formula & method & remark & static relative permittivity ε$_r$ \\
\hline
46.4Al$_2$O$_3$-32.1Ta$_2$O$_5$-21.4TiO$_2$ glass (mol%) & ML-r2SCAN & a learned potential made the glass & 13.4 \\
Ge$_{19}$Se$_{64}$Te$_{17}$ glass & ML-r2SCAN & a learned potential made the glass & 10.9 \\
amorphous Sn50Sr34Zr10Ru6 oxide & ML-r2SCAN & a learned potential made the glass & 14.6 \\
Si$_{0.87}$Al$_{0.13}$O$_{0.383}$N$_{1.035}$ glass & ML-r2SCAN & a learned potential made the glass & 7.8 \\
51.8SnO$_2$-34.2ZnO-10.4SiO$_2$-3.6Ga$_2$O$_3$ glass (mol%) & ML-r2SCAN & a learned potential made the glass & 13.2 \\
B$_{29}$C$_{11}$N$_{25}$H$_{35}$ glass (mass density 1.889 g cm⁻³) & ML-r2SCAN & a learned potential made the glass & 5.46 \\
amorphous Sn49Zn36Y15 oxide & ML-r2SCAN & a learned potential made the glass & 15.3 \\
76.7HfO$_2$-19.7BaO-3.6Ta$_2$O$_5$ glass (mol%) & ML-r2SCAN & a learned potential made the glass & 17.2 \\
51.5La$_2$O$_3$-28.8GeO$_2$-19.7ZnO glass (mol%) & ML-r2SCAN & a learned potential made the glass & 21.2 \\
73MgO-23GeO$_2$-4SnO$_2$ glass (mol%) & ML-r2SCAN & a learned potential made the glass & 10.3 \\
65.5HfO$_2$-14.9Al$_2$O$_3$-19.5SiO$_2$ glass (mol%) & ML-r2SCAN & a learned potential made the glass & 13.2 \\
91.9SiO$_2$-8.1Nb$_2$O$_5$ glass (mol%) & ML-r2SCAN & a learned potential made the glass & 4.75 \\
amorphous Ti80Y20 oxide & ML-r2SCAN & a learned potential made the glass & 28.9 \\
66Nb$_2$O$_5$-34La$_2$O$_3$ glass (mol%) & ML-r2SCAN & a learned potential made the glass & 22.7 \\
37.3Ta$_2$O$_5$-41.3ZrO$_2$-14.3Bi$_2$O$_3$-7.1Ga$_2$O$_3$ glass (mol%) & ML-r2SCAN & a learned potential made the glass & 20.9 \\
67.1SnO$_2$-17.4Ga$_2$O$_3$-6.8In$_2$O$_3$-8.7ZnO glass (mol%) & ML-r2SCAN & a learned potential made the glass & 14.1 \\
As$_{36}$P$_{24}$Te$_{40}$ glass & ML-r2SCAN & a learned potential made the glass & 24.1 \\
47SrO-26ZrO$_2$-14HfO$_2$-13ZnO glass (mol%) & ML-r2SCAN & a learned potential made the glass & 16.1 \\
Hf$_{0.55}$Ti$_{0.45}$O$_{1.217}$N$_{0.522}$ glass & ML-r2SCAN & a learned potential made the glass & 27.1 \\
amorphous Fe73Al27 oxynitride with 16% N & ML-r2SCAN & a learned potential made the glass & 13.5 \\
Ag$_{43}$Se$_{57}$ glass & ML-r2SCAN & a learned potential made the glass & 21.4 \\
69.5Al$_2$O$_3$-30.5WO$_3$ glass (mol%) & ML-r2SCAN & a learned potential made the glass & 9.0 \\
94.2In$_2$O$_3$-5.8SiO$_2$ glass (mol%) & ML-r2SCAN & a learned potential made the glass & 15.8 \\
Ga$_{38}$Se$_{52}$Te$_{10}$ glass & ML-r2SCAN & a learned potential made the glass & 12.4 \\
amorphous Bi44Hf28B28 oxide & ML-r2SCAN & a learned potential made the glass & 19.2 \\
amorphous Si61Mg39 oxynitride with 39% N & ML-r2SCAN & a learned potential made the glass & 8.3 \\
amorphous B48Si41Fe11 oxide & ML-r2SCAN & a learned potential made the glass & 4.07 \\
81SiO$_2$-19Na$_2$O glass (mol%) & ML-r2SCAN & a learned potential made the glass & 5.31 \\
Sr$_{0.45}$Al$_{0.31}$Si$_{0.24}$O$_{1.196}$N$_{0.133}$ glass & ML-r2SCAN & a learned potential made the glass & 10.2 \\
amorphous Nb47Al29Zr20Cu4 oxide & ML-r2SCAN & a learned potential made the glass & 18.2 \\
amorphous Al40Hf33Nb27 oxide & ML-r2SCAN & a learned potential made the glass & 15.7 \\
46.8In$_2$O$_3$-28.6MgO-11.9Ga$_2$O$_3$-12.7SnO$_2$ glass (mol%) & ML-r2SCAN & a learned potential made the glass & 14.6 \\